1. Fe2Co2Ga (R-3m): ML-r²SCAN ρλ 9 ×10⁻¹⁶ Ω m²
2. Heusler Au2MnAl: ML-r²SCAN ρλ 10 ×10⁻¹⁶ Ω m²
3. V4GeTe8 (F-43m, #216): ML-r2SCAN+rVV10 ρλ 57 ×10⁻¹⁶ Ω m²
4. La7Tl6Ge2Ir (I4/m, #87): ML-r²SCAN ρλ 37 ×10⁻¹⁶ Ω m²
5. Ni2Pd3Al (Cmmm, #65): ML-r²SCAN ρλ 12 ×10⁻¹⁶ Ω m²
6. Hf4Ge3Se (Cmmm, #65): ML-r2SCAN+rVV10 ρλ 21 ×10⁻¹⁶ Ω m²
7. LiMg2In3 (P4/mmm, #123): ML-r²SCAN ρλ 10 ×10⁻¹⁶ Ω m²
8. Y4Ti6Ru3N9 (C2/m): ML-r2SCAN+rVV10 ρλ 27 ×10⁻¹⁶ Ω m²
9. ZrPtC (P-62m, #189): ML-r²SCAN ρλ 33 ×10⁻¹⁶ Ω m²
10. Sm5PtIn2 (Pbam, #55): ML-r²SCAN ρλ 32 ×10⁻¹⁶ Ω m²
11. Hf4NiAg (I422, #97): ML-r²SCAN ρλ 18 ×10⁻¹⁶ Ω m²
12. ScZr3Sb2 (I4mm): ML-r²SCAN ρλ 16 ×10⁻¹⁶ Ω m²
13. NiTl7 (Fm-3m, #225): ML-r²SCAN ρλ 14 ×10⁻¹⁶ Ω m²
14. Hf4ZnSnC2 (P-6m2, #187): ML-r²SCAN ρλ 19 ×10⁻¹⁶ Ω m²
15. Ta2OsPt6 (C2/m): ML-r²SCAN ρλ 15 ×10⁻¹⁶ Ω m²
16. Ca2ScRh7P3 (I-4m2, #119): ML-r²SCAN ρλ 17 ×10⁻¹⁶ Ω m²